Estimated by a model fitted to DFT

h-BN [P63/mmc], first-neighbour pair formed by a single W atom replacing B and one Mg atom in place of a host B atom by surrogate HSE06 (remark: shallow levels aren't counted) → transition level above valence band (0/-1) 4.54 eV
3C-SiC, 0 state of Sn(Si) diffusing via V(Si) by surrogate r2SCAN → migration barrier 5.59 eV
silicon, Ti_Si-Fe_i complex by estimated HSE06 → energy lowering upon pairing, Ti_Si(0) + Fe_i(+1) → Ti_Si–Fe_i(+1) 0.31 eV
wurtzite GaN [P63mc], C on Ga's site next to Hf on Ga's site by surrogate HSE06 (remark: shallow levels aren't counted) → (+2/+1) level measured from the valence band maximum 2.68 eV
zinc-blende CdTe, Ga in place of one Cd atom next to interstitial N by ML-estimated HSE06 → energy lowering upon pairing, Ga_Cd(+1) + N_i(+1) → Ga_Cd–N_i(+2) -0.04 eV
periclase (MgO), Zn on the Mg site beside Li at a Mg site by ML-estimated HSE06 → neutral complex dissociation energy 1.14 eV
rhombohedral LaAlO3 [R-3c], Fe_La-Na_Al complex by ML-predicted HSE06 → E_B (neutral) 1.14 eV
monoclinic HfO2 [P21/c], Ti on the Hf site paired with a Cu atom at an interstitial site by estimated HSE06 → binding energy (positive if they attract) (Ti_Hf(0) + Cu_i(+1) → Ti_Hf–Cu_i(+1)) 0.41 eV